# A fitted model's guesses for known or invented materials

With ML-r2SCAN, we obtain for Th₃Y₉Se₄S₈ (space group No. 2) a predicted energy gap of 0.0 eV.
With ML-r2SCAN+rVV10 on a learned potential's paths, we obtain for selenium vacancy diffusion in InLiSeS (space group No. 24) (ion charge: 2, path: the easiest) an E_m of 0.9 eV.
With ML-HSE06, we obtain for the (0001) facet of GaCo₂F₇ (space group No. 194) (from the bulk band edges) a valence band maximum below the vacuum level of 8.6 eV.
Calculations on MnFeIn2O6 (space group Pnma) with ML-r2SCAN+U yield an effective mass of electrons of 2.3 m₀.
Calculations on Zn₆PtPd (space group No. 123) with ML-r2SCAN yield a bare plasma frequency ω_pl of 7.9 eV.
With ML-r2SCAN, we obtain for a dilute Sc solute in Al (space group Fm-3m) an impurity solution energy relative to its pure element of -1.2 eV.
With an ML model of the study of adsorption in HSE06+D4 (starting from r2SCAN's structures), we obtain for the (001) surface of Mo2P (space group I41/amd) a H adsorption energy (HSE06+D4) of -0.7 eV.
With ML-r2SCAN, we obtain for a-HfO₂ with a crystalline CdRh metal gate, with 7 O/nm² at the interface (remark: a learned potential made the glass; this method failed a lab check) an effective work function of 5.6 eV.
Calculations on an iron dopant on a scandium site (Fe(Sc)) in yttrium scandate (space group No. 185) with ML-HSE06 (remark: further charges may be stable) yield a transition level ε(0/−1) measured from the VBM of 3.0 eV.
Calculations on P₄O₆Se₄ (space group No. 69) with ML-r2SCAN+D4 yield an E_form of -1.2 eV/atom.
With ML-r2SCAN, we obtain for the (101) facet of NbVTa (space group No. 74) a surface energy of 2.8 J m-2.
Calculations on PdNa₂Se₃ (space group No. 15) with ML-r2SCAN yield an effective mass of electrons of 0.5 m₀.
Calculations on MgAgCsTe₂ (space group No. 67) with ML-r2SCAN+rVV10 yield an effective mass of electrons of 0.4 m₀.
Calculations on Zr₅Ga₂N₈H₂ (space group No. 164) with ML-r2SCAN yield an E_form of -1.3 eV/atom.
With ML-r2SCAN+rVV10, we obtain for the (11-1) surface of Cs2AlCd2GaTe5 (space group P-1) (from the bulk band edges) a valence band maximum below the vacuum level of 4.4 eV.
With ML-r2SCAN, we obtain for AuNi₃Y₂P₄ (space group No. 115) a bare plasma frequency ω_pl of 3.4 eV.
With ML-r2SCAN+rVV10, we obtain for a neutral barium monovacancy (V(Ba)) in Hg₂Ba₉Te₉ (space group No. 139) (barium-rich environment) a formation energy E_f of 5.2 eV.
Calculations on the (100) surface of BaSrSiO4 (space group P21/m) with ML-r2SCAN+rVV10 yield a surface energy of 0.7 J m-2.
With ML-r2SCAN, we obtain for a-HfO₂ with a NbOs metal gate (remark: a learned potential made the glass) a work per unit area to separate the interface without relaxation of 3.1 J m-2.
With ML-r2SCAN+rVV10, we obtain for CaAs₂ (space group No. 98) (temperature: 300 K) an isotopically pure κ_ph of 2.8 W/(m K).
Calculations on TcMgPrGeCl₅ (space group No. 4) with ML-r2SCAN+rVV10 yield a hole mass of 3.2 m₀.
Calculations on Mn₃Ga(001) on top of La₂O₂Se(0001) with ML-r2SCAN+rVV10 with HSE06 band edges (remark: this method failed a lab check) yield an electron injection barrier of 0.9 eV.
Calculations on Mg₂ScC₂ (space group No. 166) with ML-r2SCAN yield a modulus of rigidity (G) of 47 GPa.
With ML-r2SCAN+rVV10, we obtain for Sn-terminated orthorhombic perovskite-structured SrSnO₃(010) covered by Ir(111) (remark: this method failed a lab check) an interfacial work of separation of 2.1 J m-2.